Crystal, Space group, System, Functional, Result
Sc2Al3InN6, Amm2, at 300 K, ML-r²SCAN, κ_lat without phonon-isotope scattering 37 W/mK
Cu2MgSnTe3S, C2, at 300 K, ML-r2SCAN+rVV10, κ_lat without phonon-isotope scattering 4.7 W/mK
K2Zn3Te4, Ibam, at 300 K, ML-r2SCAN+rVV10, κ_lat without phonon-isotope scattering 0.78 W/mK
SrRhTeO6, P312, at 300 K, ML-r²SCAN, κ_lat without phonon-isotope scattering 6.8 W/mK
C7H6N2O8, C2, at a temperature of 300 K, ML-r²SCAN, κ_lat without phonon-isotope scattering 1.74 W/mK
BiSb3Te6, Cm, at a temperature of 300 K, ML-r2SCAN+rVV10, κ_lat without phonon-isotope scattering 1.27 W/mK
Ca5Bi6S8Cl12, Immm, -, ML-r²SCAN, "directionally averaged lattice thermal conductivity κ_l at 300 K for a monoisotopic composition (Peierls–Boltzmann equation, r2SCAN) 0.97 W/mK"
Mg5CdS6, C2/m, at 300 K, ML-r²SCAN, κ_lat without phonon-isotope scattering 4.5 W/mK
MgH2F6, C2/c, at a temperature of 300 K, ML-r²SCAN, κ_lat without phonon-isotope scattering 2.72 W/mK
YAlN2, Pna21, temperature: 300, ML-r2SCAN+rVV10, "directionally averaged lattice thermal conductivity κ_l at 300 K for a monoisotopic composition (Peierls–Boltzmann equation, r2SCAN) 13.3 W/mK"
K3PaO4(OH)2·2H2O, P21/c, at a temperature of 300 K, ML-r²SCAN, κ_lat without phonon-isotope scattering 1.02 W/mK
Sr2HfZr2B6O17, Pbcn, temperature: 300, ML-r²SCAN, "directionally averaged lattice thermal conductivity κ_l at 300 K for a monoisotopic composition (Peierls–Boltzmann equation, r2SCAN) 2.14 W/mK"
SrCa3N2Br2, Pm, at a temperature of 300 K, ML-r²SCAN, κ_lat without phonon-isotope scattering 2.94 W/mK
Ca2Ti3O8, C2/m, -, ML-r²SCAN, "directionally averaged lattice thermal conductivity κ_l at 300 K for a monoisotopic composition (Peierls–Boltzmann equation, r2SCAN) 3.6 W/mK"
Li4Si5Sn3O18, Pccm, temperature: 300, ML-r2SCAN+rVV10, "directionally averaged lattice thermal conductivity κ_l at 300 K for a monoisotopic composition (Peierls–Boltzmann equation, r2SCAN) 3.3 W/mK"
BiCrSbO6, P312, at a temperature of 300 K, ML-r2SCAN+U, κ_lat without phonon-isotope scattering 5.3 W/mK
AgCuHgSnS4, I-4, at 300 K, ML-r²SCAN, κ_lat without phonon-isotope scattering 0.87 W/mK
SrMgAl4C4, P2/m, temperature: 300, ML-r2SCAN+rVV10, "directionally averaged lattice thermal conductivity κ_l at 300 K for a monoisotopic composition (Peierls–Boltzmann equation, r2SCAN) 12.5 W/mK"
Zn2GaSbN4, I-4, at a temperature of 300 K, ML-r²SCAN, κ_lat without phonon-isotope scattering 59 W/mK
MgCd2Sb2, P42/nmc, temperature: 300, ML-r2SCAN+rVV10, "directionally averaged lattice thermal conductivity κ_l at 300 K for a monoisotopic composition (Peierls–Boltzmann equation, r2SCAN) 0.65 W/mK"
Mg7SnTe8, F-43m, at 300 K, ML-r2SCAN+rVV10, κ_lat without phonon-isotope scattering 3.9 W/mK
Na2Si2S5, Cmcm, -, ML-r²SCAN, "directionally averaged lattice thermal conductivity κ_l at 300 K for a monoisotopic composition (Peierls–Boltzmann equation, r2SCAN) 0.60 W/mK"
CoV2O6, C2/c, at 300 K, ML-r2SCAN+U, κ_lat without phonon-isotope scattering 2.77 W/mK
CsKTe, P4/nmm, at a temperature of 300 K, ML-r2SCAN+rVV10, κ_lat without phonon-isotope scattering 0.85 W/mK